Compound & Method & Remark & Hole barrier from the first layer into the second [eV] \\
\hline
junction between SrSnO$_{3}$ and SrZrO$_{3}$ on a (001) BaHf$_{0.75}$Sn$_{0.25}$O$_{3}$ substrate & an ML model of a dielectric-dependent hybrid with spin–orbit coupling & this method failed a lab check & -0.1 \\
junction between β-Ga$_{2}$O$_{3}$ and β-(Al$_{0.125}$Ga$_{0.875}$)$_{2}$O$_{3}$ on a ($\bar{2}$01) β-Al$_{0.5}$In$_{0.25}$Ga$_{1.25}$O$_{3}$ substrate & an ML model of a dielectric-dependent hybrid with spin–orbit coupling & this method failed a lab check & 0.0 \\
junction between β-(In$_{0.125}$Ga$_{0.875}$)$_{2}$O$_{3}$ and β-(Al$_{0.625}$Ga$_{0.375}$)$_{2}$O$_{3}$ on a ($\bar{2}$01) β-AlIn$_{0.25}$Ga$_{0.75}$O$_{3}$ substrate & an ML model of a dielectric-dependent hybrid with spin–orbit coupling & this method failed a lab check & 0.4 \\
junction between NaSbO$_{3}$ and CaSn$_{0.5}$Ge$_{0.5}$O$_{3}$ on a (001) NaSbO$_{3}$ substrate & an ML model of a dielectric-dependent hybrid with spin–orbit coupling & this method failed a lab check & -0.4 \\
junction between β-(In$_{0.125}$Ga$_{0.875}$)$_{2}$O$_{3}$ and β-(In$_{0.25}$Ga$_{0.75}$)$_{2}$O$_{3}$ on a (010) β-Al$_{0.25}$In$_{0.25}$Ga$_{1.5}$O$_{3}$ substrate & an ML model of a dielectric-dependent hybrid with spin–orbit coupling & this method failed a lab check & -0.1 \\
junction between β-Ga$_{2}$O$_{3}$ and β-AlGaO$_{3}$ on a (001) β-AlGaO$_{3}$ substrate & an ML model of a dielectric-dependent hybrid with spin–orbit coupling & this method failed a lab check & 0.1 \\
junction between β-Al$_{1.25}$In$_{0.25}$Ga$_{0.5}$O$_{3}$ and β-(Al$_{0.375}$Ga$_{0.625}$)$_{2}$O$_{3}$ on a (001) β-In$_{0.5}$Ga$_{1.5}$O$_{3}$ substrate & an ML model of a dielectric-dependent hybrid with spin–orbit coupling & this method failed a lab check & -0.2 \\
junction between LaSc$_{0.25}$In$_{0.75}$O$_{3}$ and SrZr$_{0.75}$Hf$_{0.25}$O$_{3}$ on a (001) LaScO$_{3}$ substrate & an ML model of a dielectric-dependent hybrid with spin–orbit coupling & this method failed a lab check & 0.7 \\